# Learned estimates of DFT results for known or invented materials

At the ML-r²SCAN level, Y2PtAu [P4/mmm] shows an imaginary part of the dielectric function at 633 nm of 6.3.
At the ML-r²SCAN level, Sr18Cd3In15FeNi3 [Cmmm] shows an imaginary part of the dielectric function at 633 nm of 14.2.